Estimated by a model fitted to DFT

We ran ML-r2SCAN+rVV10 on the Zr-terminated CaZrO$_{3}$(010) (orthorhombic perovskite structure)/Ca(001) interface (remark: this method failed a lab check: a work of adhesion's change between two substrates) and found that its W$_{sep}$ is 1.22 J m⁻².

We ran ML-r2SCAN+rVV10 on the CaTiO$_{3}$(100) (orthorhombic perovskite structure)/Sc(0001) interface (remark: this method failed a lab check: a work of adhesion's change between two substrates) and found that its W$_{sep}$ is 2.67 J m⁻².

When tetragonal Nb$_{21}$S$_{8}$(100) on hexagonal Y$_{5}$Ge$_{3}$(10$\bar{1}$0) is calculated with ML-r2SCAN+rVV10, the W$_{sep}$ is 2.63 J m⁻².

When cubic Ac(111) on cubic VN(100) is calculated with ML-r2SCAN+rVV10, the W$_{sep}$ is 1.87 J m⁻².

We ran ML-r2SCAN+rVV10 on orthorhombic Ag$_{2}$BaSnS$_{4}$(010) on rhombohedral MgAl$_{2}$Se$_{4}$(0001) and found that its W$_{sep}$ is 0.23 J m⁻².

When the VB(111) (CrB structure)/Cu(001) interface is calculated with ML-r2SCAN+rVV10 (remark: this method has passed no lab check, and failed one on pairs that react), the W$_{sep}$ is 3.83 J m⁻².

When trigonal Sc$_{2}$C(0001) on rhombohedral Ca$_{2}$AsI(0001) is calculated with ML-r2SCAN+rVV10 (remark: this method failed a lab check: work of separation), the W$_{sep}$ is 0.71 J m⁻².

When orthorhombic Mo$_{2}$C(111) on monoclinic Y$_{2}$GeO$_{5}$(110) is calculated with ML-r2SCAN+rVV10 (remark: this method failed a lab check: work of separation), the W$_{sep}$ is 2.14 J m⁻².

When cubic LaMg(110) on cubic SrTiO$_{3}$(110) is calculated with ML-r2SCAN+rVV10 (remark: this method failed a lab check: work of separation), the W$_{sep}$ is 2.5 J m⁻².

We ran ML-r2SCAN+rVV10 on tetragonal V$_{3}$S(110) on cubic Cu$_{15}$Si$_{4}$(100) and found that its W$_{sep}$ is 2.68 J m⁻².

When tetragonal Zr$_{3}$Ge(100) on cubic NaCl(100) is calculated with ML-r2SCAN+rVV10 (remark: this method failed a lab check: work of separation), the W$_{sep}$ is 0.81 J m⁻².

When I4/mmm Pt2Si(101) on I4/mmm La2BiO2(101) is calculated with ML-r2SCAN+rVV10, the W$_{sep}$ is 1.54 J m⁻².